Machine-learning estimates, not calculations

When CaSe(100) on a Li3NbO4(100) substrate is calculated with ML-r2SCAN+rVV10, the work of separation is 0.54 J/m².
When Rh2P(111) on a CrO2(101) substrate is calculated with ML-r2SCAN+rVV10, the work of separation is 1.81 J/m².
When the CrB-structured VB(111)–Mg(0001) interface is calculated with ML-r2SCAN+rVV10 (remark: this method has passed no lab check, and failed one on pairs that react), the work of separation is 2.36 J/m².
We ran ML-r2SCAN+rVV10 on Pd4S(001) on a KHgF3(100) substrate (remark: this method failed a lab check: work of separation) and found that its work of separation is 1.94 J/m².
We ran ML-r2SCAN+rVV10 on TiAlN2(110) [rock salt (100)] on an Y2C3(100) substrate and found that its work of separation is 1.57 J/m².
We ran ML-r2SCAN+rVV10 on Ni3Sn4(100) on a KYS2(0001) substrate (remark: this method failed a lab check: work of separation) and found that its work of separation is 0.34 J/m².
When W2B(211) on a W5Si3(110) substrate is calculated with ML-r2SCAN+rVV10, the work of separation is 5.21 J/m².
When NaYS2(10-14) on a KNbO3(100) substrate is calculated with ML-r2SCAN+rVV10, the work of separation is 0.46 J/m².